Estimates, from a fitted model

For each compound: ML-estimated H_V [HV]; ML-estimated tensile modulus [GPa]; ML-estimated Debye temperature [K]; ML-estimated compression modulus [GPa]; ML-estimated formation enthalpy [eV/atom]
Ca5Be6ZnSb8: 377 72 289 53 -0.53
P1.71Nb1.29: 969 233 487 148 -0.92
EuGa6: 358 76 256 55 -0.36
V4AgAl: 550 174 422 157 -0.07
ZnPd0.6Au0.4: 282 118 259 145 -0.48
K5Nb6AgAl27: 510 121 419 72 -0.23
Mo0.1V0.9Ir2: 699 410 391 299 -0.40
TiIrSiRh: 1009 258 337 238 -0.93
Zr0.48W0.52C: 2071 446 603 298 -0.62
HfPtS: 678 184 288 180 -1.26
HoFeB4: 1933 382 715 206 -0.63
Na6Mg5Sn4: 145 39.5 268 28.9 -0.31
tetragonal SiCu3 (I4/mmm, #139): 758 165 395 145 -0.09
YMg4V: 216 71 326 52 -0.04
HgFe: 180 97 211 90 0.17
Si3Zr2: 1251 246 553 139 -0.83
CaRhN: 656 141 377 121 -0.65
Hf3B4: 2338 440 561 224 -0.97
SrBi (P63/mmc): 115 45.0 157 31.7 -0.94
Zr3GeC2 (P63/mmc): 415 281 560 177 -1.02
Ti2P2GaSb: 652 170 409 104 -0.80
Zr0.94V0.06B2: 2300 507 911 236 -1.04
monoclinic Ni4Ba5W3O18 (C2, #5): 820 167 385 130 -2.47
YCdAs: 345 107 279 70 -0.95
RhGeTe: 683 176 350 122 -0.48
monoclinic CuBi2IrO6 (P2_1/c, #14): 563 106 274 107 -1.08
hexagonal Ti0.44Zr0.56B2 (P6/mmm, #191): 2370 544 1023 239 -1.08
tetragonal HoVCo11 (I4/mmm, #139): 421 190 393 169 -0.09
Nd1.84Bi0.16Sn2O7: 1181 224 490 191 -2.78
Ba3Tl2F8: 137 43.1 197 37.2 -3.35
Ta0.99Re0.01: 124 184 255 199 -0.03
HfZrTaNbVC5: 2849 455 602 258 -0.83